Output of a DFT surrogate (not simulated directly)

Compound	Functional	Remark	Zero-frequency dielectric constant
amorphous germanium-arsenic-sulfur (22 at.% Ge, 25 at.% As and 53 at.% S)	ML-r2SCAN meta-GGA	a learned potential made the glass	8
amorphous Ta49K33P12Mg6 oxide	ML-r2SCAN meta-GGA	a learned potential made the glass	11
a-In16Ga11.9Al8.2Zn4.9O59	ML-r2SCAN meta-GGA	a learned potential made the glass	13
amorphous Si63N23H14 at 2.235 g/cm³	ML-r2SCAN meta-GGA	a learned potential made the glass	12